formula & symmetry & theory & remark & result \\
\hline
junction between AlSb and In₀.₁₈₇₅Ga₀.₈₁₂₅As₀.₂₅Sb₀.₇₅, (001) orientation, at the in-plane lattice constant of InAs & - & ML-HSE06+SOC & this method failed a lab check & conduction band lineup (In₀.₁₈₇₅Ga₀.₈₁₂₅As₀.₂₅Sb₀.₇₅ measured from AlSb) -0.7 eV \\
Ti₂NbVTc₄ & P2/m & ML-r2SCAN & - & formation energy -0.5 eV/atom \\